All results below come from a machine-learned surrogate that estimates what the named method would give; none is a calculation or measurement. Some random noise has been added.

This section concerns interstitial fluorine where Ir2Si (Co2Si type) meets SiGe(110) (remark: an idealized interface), whose interface segregation energy (referenced to the dopant inside the semiconductor, negative if the best interface site attracts it) in surrogate DFT (r2SCAN) is -1.8 eV.
Property: E_bind for neutral defects (energy cost of separating the pair); system: Ge on Sr's site next to interstitial Pd in tetragonal SrTiO3 (I4/mcm); surrogate hybrid DFT (HSE06) value: about 2.4 eV.
The table lists the surrogate hybrid DFT (HSE06) pairing energy (energy cost of separating the pair) for neutral defects for Sn on Zr's site next to interstitial Cu in ZrSiO4 (I41/amd) as 0.9 eV.
For HfSiO4(101) (zircon type) covered first with sulfur at a dose of 1.3e15 cm^-2 and then with Cu(001) (remark: not checked against measurements), we find the surrogate DFT (r2SCAN) relaxed separation work (lower of the values for leaving the impurity on the film or on the substrate) to be 0.1 J/m^2.
The surrogate hybrid DFT (HSE06) data give the pair binding energy (neutral pair from neutral constituents, positive means attraction) for a complex of an interstitial H atom and P at the F position (H_i–P_F) in CaF2 (Fm-3m) as about 4.98 eV.
Note on the Na(110)/Sc2O3(110) (bixbyite type) interface with chlorine at a dose of 3.7e14 cm^-2 (remark: this method failed a lab check: a work of adhesion's change between two substrates): work of adhesion (energy per area to part the interface into relaxed surfaces, leaving the impurity where the energy is lower) with surrogate r2SCAN+rVV10 is 0.93 J/m^2.
At the surrogate DFT (r2SCAN) level, the segregation energy per dopant atom for an interstitial sulfur atom located at the Si(100)/RhIn boundary (remark: an idealized interface) is -3.0 eV.
As for a defect pair of boron in an interstitial position and a sodium-for-silicon substitution in zinc-blende SiGe (ordered arrangement of the alloy atoms), the pair binding energy for neutral defects (energy cost of separating the pair) with surrogate hybrid DFT (HSE06) comes out at about 4.42 eV.
The interfacial segregation energy (energy at the preferred interface site, taking the semiconductor interior as zero) obtained with surrogate DFT (r2SCAN) for the zinc interstitial at the interface of Si(110) with an overlayer of Mo3Ge (remark: an idealized interface) is -1.9 eV.
